Estimated by a model fitted to DFT

ZnTe (space group F-43m), Sc migration by the interstitial mechanism, zinc-blende, charge +1 / surrogate r2SCAN / migration barrier: 0.94 eV
wurtzite aluminium nitride (space group #186), Zn_Al–Sn_Al pair / estimated HSE06 (remark: shallow levels aren't counted) / (-2/0) thermodynamic transition level below the conduction band edge: 0.63 eV
α-Al2O3 (space group R-3c), W on Al's site next to Y on Al's site / ML-HSE06 (remark: shallow levels aren't counted) / (-2/-1) thermodynamic transition level above the valence band edge: 7.24 eV
m-hafnium dioxide, Cu_i–Ti_Hf pair / surrogate HSE06 (remark: shallow levels aren't counted) / (-3/-2) thermodynamic transition level above the valence band edge: 5.66 eV
3C-carborundum, Zn_Si–N_Si pair / ML-HSE06 / pairing energy (positive means attraction) for Fermi level at the valence band maximum: 0.61 eV
elemental silicon-I, Co_i–S_Si pair / surrogate HSE06 (remark: shallow levels aren't counted) / (0/+1) thermodynamic transition level above the valence band edge: 1.01 eV
2H-molybdenum(IV) sulfide, N_i–Ga_S pair / ML-HSE06 / pairing energy (positive means attraction) for Fermi level at the conduction band minimum: 0.21 eV
beta-gallia, Ni_i–P_Ga pair / ML-estimated HSE06 (remark: shallow levels aren't counted) / (+3/+4) thermodynamic transition level above the valence band edge: 1.93 eV
beta-trisilicon tetranitride, Si_N–Li_Si pair / ML-predicted HSE06 / pairing energy (positive means attraction) for Li_Si^× + Si_N^• → (Li_Si-Si_N)^•: 6.55 eV
C (space group Fd-3m), B on C's site next to interstitial H / surrogate HSE06 / pairing energy (positive means attraction) for B_C′ + H_i^• → (B_C-H_i)^×: 2.07 eV
titania (space group #141), tungsten hopping between interstitial positions, anatase, +3 charge state / ML-predicted HSE06 / migration barrier: 1.96 eV
alpha-stannous oxide, Vac_O–Cu_Sn pair / estimated HSE06 / pairing energy (positive means attraction) for Fermi level at the conduction band minimum: 0.34 eV
silicon dioxide (space group #154), boron hopping between interstitial positions, α-quartz, +1 charge state / surrogate r2SCAN / migration barrier: 1.69 eV
bixbyite indium sesquioxide (space group #206), Mo_In–Cu_In pair / surrogate HSE06 / pairing energy (positive means attraction) for Cu_In′′ + Mo_In^•• → (Cu_In-Mo_In)^×: 1.78 eV
YF3 (space group Pnma), Ta migration by the interstitial mechanism, orthorhombic, charge +1 / surrogate HSE06 / migration barrier: 1.28 eV
ordered Hf0.5Zr0.5O2 (space group #7), Vac_Zr–Cu_Hf pair, ordered mixed crystal / estimated HSE06 / pairing energy (positive means attraction) for Cu_Hf′ + Vac_Zr^× → (Cu_Hf-Vac_Zr)′: 1.22 eV
indium gallium zinc oxide (space group #10), phosphorus hopping between interstitial positions, ordered crystalline, +3 charge state / surrogate r2SCAN / migration barrier: 1.68 eV
indium(III) phosphide (space group #216), sulfur hopping between interstitial positions, zinc-blende, +2 charge state / ML-predicted r2SCAN / migration barrier: 1.29 eV
wurtzite zinc(II) oxide (space group #186), O_i–In_Zn pair / ML-estimated HSE06 (remark: shallow levels aren't counted) / (0/+1) thermodynamic transition level above the valence band edge: 2.43 eV
monoclinic ZrO2 (space group P21/c), Ca on Zr's site next to In on Zr's site / ML-predicted HSE06 (remark: shallow levels aren't counted) / (-1/0) thermodynamic transition level above the valence band edge: 0.84 eV
wurtzite gallium(III) nitride, O_i–Mn_Ga pair / surrogate HSE06 / pairing energy (positive means attraction) for Fermi level at the conduction band minimum: -0.37 eV
alpha-quartz germanium oxide, Hf_Ge–B_Ge pair / ML-predicted HSE06 / pairing energy (positive means attraction) for B_Ge′ + Hf_Ge^× → (B_Ge-Hf_Ge)′: 0.28 eV
hafnium orthosilicate (space group #141), W_Hf–B_Hf pair / ML-HSE06 (remark: shallow levels aren't counted) / (0/+1) thermodynamic transition level below the conduction band edge: 3.88 eV
yttrium oxide fluoride (space group #166), migration of the Sb_Y–Vac_Y pair, rhombohedral, -1 charge state / surrogate r2SCAN / migration barrier: 3.4 eV
zinc-blende SiGe (space group F-43m), Pd on Ge's site next to interstitial O, an ordered alloy / estimated HSE06 (remark: shallow levels aren't counted) / (-2/-1) thermodynamic transition level below the conduction band edge: 0.03 eV
cassiterite (stannic oxide), In_Sn–Cl_O pair / estimated HSE06 / pairing energy (positive means attraction) for neutral pair from neutral constituents: 3.11 eV
hexagonal lanthanum(III) oxide (space group #164), Cr_i–F_O pair / estimated HSE06 / pairing energy (positive means attraction) for F_O′ + Cr_i′ → (F_O-Cr_i)′′: 0.69 eV
zinc(II) selenide (space group #216), rhenium hopping between interstitial positions, zinc-blende, +3 charge state / ML-r2SCAN / migration barrier: 1.2 eV
yttrium aluminum garnet (space group #230), migration of the As_O–Vac_O pair, garnet, +1 charge state / surrogate r2SCAN / migration barrier: 2.19 eV
zirconium orthosilicate (space group #141), migration of the S_O–Vac_O pair, zircon-type, +2 charge state / surrogate r2SCAN / migration barrier: 2.34 eV